Surrogate-model predictions

Formula, Functional, Remark, Result
WC(101̄1) grown on TbHg(110), surrogate r2SCAN+rVV10, -, ideal work of separation (W_sep) 3.2 J/m^2
BaO(100) grown on SrSe(100), surrogate r2SCAN+rVV10, -, ideal work of separation (W_sep) 0.4 J/m^2
P63/mmc Ti2GaC(0001) on Cmcm ScSi(010), surrogate r2SCAN+rVV10, -, ideal work of separation (W_sep) 2.9 J/m^2
Zn(0001) on VN(001) (rock salt structure), surrogate r2SCAN+rVV10, "this method has passed no lab check, and failed one on pairs that react", separation work 1.1 J/m^2
Ag(111) grown on Cu₂SnTe₃(101), surrogate r2SCAN+rVV10, -, ideal work of separation (W_sep) 1.1 J/m^2
HoN(100) grown on SiC₂N₄(100), surrogate r2SCAN+rVV10, -, ideal work of separation (W_sep) 0.9 J/m^2
ZnSnF₆(011̄2) grown on AlGaN₂(100) [wurtzite (11-20)], surrogate r2SCAN+rVV10, -, ideal work of separation (W_sep) 2.5 J/m^2
P-3m1 La2O3(01-11) on R-3m Bi2Se3(0001), surrogate r2SCAN+rVV10, -, ideal work of separation (W_sep) 0.4 J/m^2
P6222 NbSi2(10-10) on P63/mmc C(0001), surrogate r2SCAN+rVV10, -, ideal work of separation (W_sep) 0.8 J/m^2
I4/mcm Mo2B(001) on Pm-3m PaIr3(100), surrogate r2SCAN+rVV10, -, ideal work of separation (W_sep) 6.3 J/m^2
P21/c MoO2(10-1) on Pm-3m BaNbO3(111), surrogate r2SCAN+rVV10, -, ideal work of separation (W_sep) 3.1 J/m^2
hexagonal Co(101̄0) grown on Ag₂F(101̄0), surrogate r2SCAN+rVV10, -, ideal work of separation (W_sep) 1.9 J/m^2